{"compound": "glassy lanthanum silicon oxynitride (Si/(La+Si) = 0.48, N/(N+O) = 0.13)", "method": "ML-DFT (r2SCAN)", "remark": "a learned potential made the glass", "estimated electronic band gap taking tail states into account [eV]": 3.7}
{"compound": "glassy silicon magnesium oxynitride (Mg/(Si+Mg) = 0.08, N/(N+O) = 0.34)", "method": "ML-hybrid DFT (HSE06)", "remark": "a learned potential made the glass", "estimated electronic band gap taking tail states into account [eV]": 4.6}
{"compound": "glassy Si₀.₅₇Al₀.₃₅Sr₀.₀₈O₁.₇₄₅", "method": "ML-hybrid DFT (HSE06)", "remark": "a learned potential made the glass", "estimated electronic band gap taking tail states into account [eV]": 5.7}
{"compound": "glassy silicon tantalum scandium oxynitride (Ta/(Si+Ta+Sc) = 0.2, Sc/(Si+Ta+Sc) = 0.07, N/(N+O) = 0.2)", "method": "ML-hybrid DFT (HSE06)", "remark": "a learned potential made the glass", "estimated electronic band gap taking tail states into account [eV]": 3.8}
{"compound": "glassy Si₀.₂₇Sb₀.₇₃", "method": "ML-hybrid DFT (HSE06)", "remark": "a learned potential made the glass", "estimated energy gap excluding band tails [eV]": 1.4}
{"compound": "glassy La₀.₃₉Si₀.₂₈Sc₀.₂₂Ta₀.₁₁O₁.₇₅", "method": "ML-hybrid DFT (HSE06)", "remark": "a learned potential made the glass", "estimated electronic band gap taking tail states into account [eV]": 5.4}
{"compound": "glassy silicon aluminum oxynitride (Al/(Si+Al) = 0.25, N/(N+O) = 0.06)", "method": "ML-hybrid DFT (HSE06)", "remark": "a learned potential made the glass", "estimated electronic band gap taking tail states into account [eV]": 5.4}
{"compound": "amorphous Ga83Al17 oxide", "method": "ML-DFT (r2SCAN)", "remark": "a learned potential made the glass", "estimated electronic band gap taking tail states into account [eV]": 3.2}
{"compound": "glassy silicon tantalum yttrium oxynitride (Ta/(Si+Ta+Y) = 0.33, Y/(Si+Ta+Y) = 0.18, N/(N+O) = 0.23)", "method": "ML-hybrid DFT (HSE06)", "remark": "a learned potential made the glass", "estimated electronic band gap taking tail states into account [eV]": 3.8}
{"compound": "glassy As–Sb (30 at.% As and 70 at.% Sb)", "method": "ML-r2SCAN+D3", "remark": "a learned potential made the glass", "estimated energy gap excluding band tails [eV]": 1.1}
{"compound": "glassy Al₀.₄₂Si₀.₃₅Y₀.₂₃O₁.₆₇₅", "method": "ML-DFT (r2SCAN)", "remark": "a learned potential made the glass", "estimated electronic band gap taking tail states into account [eV]": 4.5}
{"compound": "glassy Si₀.₅₇La₀.₄₃O₁.₇₈₅", "method": "ML-hybrid DFT (HSE06)", "remark": "a learned potential made the glass", "estimated electronic band gap taking tail states into account [eV]": 5.8}
{"compound": "glassy Mg₀.₀₆Sb₀.₀₉Te₀.₇S₀.₁₅", "method": "ML-hybrid DFT (HSE06)", "remark": "a learned potential made the glass", "estimated energy gap excluding band tails [eV]": 1.3}
{"compound": "glassy Ge₀.₀₇Si₀.₀₆As₀.₃₆Se₀.₀₆S₀.₄₅", "method": "ML-r2SCAN+D3", "remark": "a learned potential made the glass", "estimated energy gap excluding band tails [eV]": 2.0}
{"compound": "glassy Sr₀.₅₅Si₀.₃₃Al₀.₁₂O₁.₃₉", "method": "ML-DFT (r2SCAN)", "remark": "a learned potential made the glass", "estimated electronic band gap taking tail states into account [eV]": 4.0}
{"compound": "glassy As₀.₀₇Sb₀.₁₈Te₀.₁₁S₀.₆₄", "method": "ML-hybrid DFT (HSE06)", "remark": "a learned potential made the glass", "estimated energy gap excluding band tails [eV]": 1.8}
{"compound": "glassy Si₀.₅₄Sr₀.₂₄La₀.₂₂O₁.₆₅", "method": "ML-DFT (r2SCAN)", "remark": "a learned potential made the glass", "estimated electronic band gap taking tail states into account [eV]": 4.5}
{"compound": "amorphous Si50Ac34Ti16 oxide", "method": "ML-DFT (r2SCAN)", "remark": "a learned potential made the glass", "estimated electronic band gap taking tail states into account [eV]": 3.4}
{"compound": "glassy Ge₀.₁₁Si₀.₂₁Se₀.₃₁S₀.₃₇", "method": "ML-hybrid DFT (HSE06)", "remark": "a learned potential made the glass", "estimated energy gap excluding band tails [eV]": 2.9}
{"compound": "amorphous Ge45As10S45", "method": "ML-r2SCAN+D3", "remark": "a learned potential made the glass", "estimated energy gap excluding band tails [eV]": 1.6}
{"compound": "amorphous Al73Ta21Si6 oxide", "method": "ML-DFT (r2SCAN)", "remark": "a learned potential made the glass", "estimated electronic band gap taking tail states into account [eV]": 3.9}
{"compound": "amorphous Sb13As15Te72", "method": "ML-hybrid DFT (HSE06)", "remark": "a learned potential made the glass", "estimated energy gap excluding band tails [eV]": 1.1}
{"compound": "glassy aluminum strontium tantalum oxynitride (Sr/(Al+Sr+Ta) = 0.35, Ta/(Al+Sr+Ta) = 0.08, N/(N+O) = 0.09)", "method": "ML-hybrid DFT (HSE06)", "remark": "a learned potential made the glass", "estimated electronic band gap taking tail states into account [eV]": 4.3}
{"compound": "amorphous Sb81Sc19 oxide", "method": "ML-DFT (r2SCAN)", "remark": "a learned potential made the glass", "estimated electronic band gap taking tail states into account [eV]": 2.6}
{"compound": "amorphous Al66Sb14La14Ti6 oxide", "method": "ML-DFT (r2SCAN)", "remark": "a learned potential made the glass", "estimated electronic band gap taking tail states into account [eV]": 3.5}
{"compound": "glassy tellurium tantalum scandium oxynitride (Ta/(Te+Ta+Sc) = 0.09, Sc/(Te+Ta+Sc) = 0.08, N/(N+O) = 0.2)", "method": "ML-DFT (r2SCAN)", "remark": "a learned potential made the glass", "estimated electronic band gap taking tail states into account [eV]": 2.1}
{"compound": "amorphous Se66Si21Y13 oxide", "method": "ML-hybrid DFT (HSE06)", "remark": "a learned potential made the glass", "estimated electronic band gap taking tail states into account [eV]": 4.6}
{"compound": "amorphous Ta50La34Si16 oxide", "method": "ML-DFT (r2SCAN)", "remark": "a learned potential made the glass", "estimated electronic band gap taking tail states into account [eV]": 4.0}
{"compound": "glassy As₀.₁₃Sb₀.₁₈S₀.₆₉", "method": "ML-r2SCAN+D3", "remark": "a learned potential made the glass", "estimated energy gap excluding band tails [eV]": 1.7}
{"compound": "glassy lanthanum magnesium titanium oxynitride (Mg/(La+Mg+Ti) = 0.09, Ti/(La+Mg+Ti) = 0.08, N/(N+O) = 0.39)", "method": "ML-hybrid DFT (HSE06)", "remark": "a learned potential made the glass", "estimated electronic band gap taking tail states into account [eV]": 3.0}
{"compound": "glassy Si₀.₃₂As₀.₂₆Te₀.₄₂", "method": "ML-hybrid DFT (HSE06)", "remark": "a learned potential made the glass", "estimated energy gap excluding band tails [eV]": 1.7}
{"compound": "glassy Ta₀.₅₄Si₀.₂₇Mg₀.₁₉O₂.₀₈", "method": "ML-DFT (r2SCAN)", "remark": "a learned potential made the glass", "estimated electronic band gap taking tail states into account [eV]": 3.8}